Rough figures, taken from calculations and perturbed at random

crystal; space group; case; theory; (-/0) defect level above the top of the valence band [eV]
monoclinic ZrO2; P21/c; Ga on Zr's site; approximate DFT-HSE06; 0.76